Estimates for ideal, clean interfaces

| Crystal | Functional | Remark | Work of separation [J/m²] |
|---|---|---|---|
| PrCd(100) [Pm3̄m]/hafnium monosilicide (110) [Pnma] | ML-predicted r²SCAN+rVV10 | - | 2.5 |
| lanthanum oxyselenide (0001) [P3̄m1]/titanium trisulfide (001) [P2₁/m] | ML-predicted r²SCAN+rVV10 | - | 0.5 |
| PtSn₂(111) [Fm3̄m]/lead(111) [Fm3̄m] | ML-predicted r²SCAN+rVV10 | - | 1.1 |
| iron(111) [Im3̄m]/CaAgAs(0001) [P6̄2m] | ML-predicted r²SCAN+rVV10 | this method failed a lab check: work of separation | 1.5 |
| lanthanum bismuthide (100) [Fm3̄m]/indium phosphate (011) [Cmcm] | ML-predicted r²SCAN+rVV10 | this method failed a lab check: work of separation | 1.2 |
| CuZn(110) on K-ended KMgF3(001) (cubic perovskite structure) | ML-predicted r²SCAN+rVV10 | this method failed a lab check: a work of adhesion's change between two substrates | 0.3 |
| pentatitanium trisilicide (0001) [P6₃/mcm]/Pt₂B(0001) [P6₃/mmc] | ML-predicted r²SCAN+rVV10 | - | 4.4 |
| niobium nitride (101̄0) [P6̄m2]/silver thiophosphate (100) [Pmn2₁] | ML-predicted r²SCAN+rVV10 | this method failed a lab check: work of separation | 0.8 |
| vanadium diboride (101̄1) [P6/mmm]/Ru₂B₃(101̄2) [P6₃/mmc] | ML-predicted r²SCAN+rVV10 | - | 3.6 |
| RbTmO₂(0001) [R3̄m]/Sr₂PdO₃(001) [Immm] | ML-predicted r²SCAN+rVV10 | - | 0.3 |
| indium(101) [I4/mmm]/niobium diboride (0001) [P6/mmm] | ML-predicted r²SCAN+rVV10 | - | 3.3 |
| LuRh₂(111) [Fd3̄m]/lanthanum aluminate (0001) [R3̄c] | ML-predicted r²SCAN+rVV10 | this method failed a lab check: work of separation | 2 |
| PdGa(111) [P2₁3]/lanthanum oxyselenide (0001) [P3̄m1] | ML-predicted r²SCAN+rVV10 | this method failed a lab check: work of separation | 1.3 |
| scandium trialuminide (110) [Pm3̄m]/iron(110) [Im3̄m] | ML-predicted r²SCAN+rVV10 | - | 3.7 |
| molybdenum(110) [Im3̄m]/Mo₂GaC(0001) [P6₃/mmc] | ML-predicted r²SCAN+rVV10 | - | 5.8 |
| Ir₂Si(001) [Pnma]/Bi₂TeO₅(100) [Aem2] | ML-predicted r²SCAN+rVV10 | this method failed a lab check: work of separation | 1.1 |
| diiron boride (101) [I4/mcm]/PtTe(0001) [R3̄m] | ML-predicted r²SCAN+rVV10 | - | 1.6 |
| Ca₄Bi₂O(001) [I4/mmm]/calcium hydride bromide (001) [P4/nmm] | ML-predicted r²SCAN+rVV10 | - | 0.2 |
| P63/mmc Nb2GaC(0001) on Fm-3m AgBr(110) | ML-predicted r²SCAN+rVV10 | this method failed a lab check: work of separation | 2.2 |
| copper dialuminide (110) [I4/mcm]/palladium(111) [Fm3̄m] | ML-predicted r²SCAN+rVV10 | - | 4.7 |
| magnesium indium sulfide (100) [Fd3̄m]/manganese selenide (100) [Fm3̄m] | ML-predicted r²SCAN+rVV10 | - | 0.7 |
| zirconium tritelluride (001) [P2₁/m]/zirconium oxysulfide (110) [P2₁3] | ML-predicted r²SCAN+rVV10 | this method failed a lab check: work of separation | 0.4 |
| Cmcm ScGe2(021) on I4/mmm Cs2HgO2(110) | ML-predicted r²SCAN+rVV10 | this method failed a lab check: work of separation | 0.7 |
| palladium diarsenide (111) [Pa3̄]/tantalum disilicide (0001) [P6₄22] | ML-predicted r²SCAN+rVV10 | - | 2.8 |
| P3121 GaPO4(0001) on P63/mmc BaAgSb(0001) | ML-predicted r²SCAN+rVV10 | - | 2.2 |
| TiRu(100) [Pm3̄m]/TiIr₃(100) [Pm3̄m] | ML-predicted r²SCAN+rVV10 | - | 6.1 |
| Pnma Ni2Si(100) on P6/mmm YCu5(0001) | ML-predicted r²SCAN+rVV10 | - | 3.4 |
| AlGaN₂(110) [Pmc2₁] [wurtzite (10-10)]/RbHoSe₂(101̄1) [R3̄m] | ML-predicted r²SCAN+rVV10 | - | 0.7 |
| potassium lutetium sulfide (101̄4) [R3̄m]/InGaAs₂(112) [P4̄m2] [zincblende (110)] | ML-predicted r²SCAN+rVV10 | - | 0.6 |
| lutetium phosphate (110) [I4₁/amd]/zinc hexafluorostannate (011̄2) [R3̄] | ML-predicted r²SCAN+rVV10 | - | 0.8 |
| lanthanum monosulfide (100) [Fm3̄m]/Ba₂ZrO₄(110) [I4/mmm] | ML-predicted r²SCAN+rVV10 | this method failed a lab check: work of separation | 1 |
| P41212 SiO2(100) on Fm-3m Tl2PtCl6(110) | ML-predicted r²SCAN+rVV10 | - | 1.1 |